Surrogate-model predictions

monoclinic ZrO2, first-neighbour pair formed by Ti on the Zr sublattice and a single Ti atom replacing Zr / ML-HSE06 / energy lowering upon pairing, Ti_Zr(0) + Ti_Zr(0) → Ti_Zr–Ti_Zr(0) 0.11 eV
monoclinic HfO2, nearest-neighbor pair of a Ti atom occupying a Hf site and P replacing a Hf atom / ML-predicted HSE06 / defect-pair binding energy for P_Hf(+1) + Ti_Hf(0) → P_Hf–Ti_Hf(+1) 0.37 eV
ZB GaAs, Ni atom at an interstitial site beside As on the Ga site / ML-HSE06 / binding energy associated with As_Ga(0) + Ni_i(0) → As_Ga–Ni_i(0) 0.51 eV
wurtzite AlN, nearest-neighbor pair of substitutional Ta on the Al sublattice and Ga on the N site / ML-HSE06 / stabilization energy of the pair in Ga_N(+3) + Ta_Al(+2) → Ga_N–Ta_Al(+5) -1.65 eV
θ-Al2O3, interstitial Mn in the first coordination shell of As on the O sublattice / surrogate HSE06 / binding energy associated with As_O(0) + Mn_i(+1) → As_O–Mn_i(+1) 1.66 eV
beta-Ga2O3 in C2/m, Zr on Ga's site next to interstitial vanadium (V, which isn't a vacancy) / ML-predicted HSE06 / binding energy Eb for Zr_Ga• + vanadium_i••• → (Zr_Ga–vanadium_i)•••• (energy cost of separating the pair) -1.1 eV
HfSiO4 in I41/amd, Ni substituting for Si as a nearest neighbour of Si substituting for Hf / ML-predicted HSE06 / binding energy (positive if they attract) (Ni_Si(0) + Si_Hf(+1) → Ni_Si–Si_Hf(+1)) 1.23 eV
4H-SiC, silver on the carbon site paired with an extra, interstitial fluorine atom / ML-predicted HSE06 / energy lowering upon pairing, Ag_C(0) + F_i(+1) → Ag_C–F_i(+1) 2.04 eV
hexagonal BN, complex of C replacing a N atom and a Cu atom occupying a B site / surrogate HSE06 / binding energy (positive if they attract) (between neutral defects) 1.41 eV